Machine-learning estimates, not calculations

[ML-estimated DFT-r2SCAN] 4H-SiC, Asᵢ migration, 1+ charge state: migration barrier = 2.44 eV
[ML-estimated DFT-HSE06] zinc-blende ZnS (space group F-43m), complex formed by tantalum incorporated on the zinc sublattice and boron incorporated on the zinc sublattice: Eb (B_Zn⁺ + Ta_Zn⁻ -> (B_Zn-Ta_Zn)⁰, energy cost of separating the pair) = 0.73 eV
[surrogate DFT-HSE06] alpha-GaN, complex formed by interstitial beryllium and tin incorporated on the gallium sublattice: Eb (Sn_Ga⁺ + Beᵢ²⁺ + 2 e⁻ -> (Sn_Ga-Beᵢ)⁺, energy cost of separating the pair) = 0.06 eV
[ML-DFT-r2SCAN] rock-salt TaC, vacancy-mediated magnesium diffusion on the tantalum sublattice: migration barrier = 4.5 eV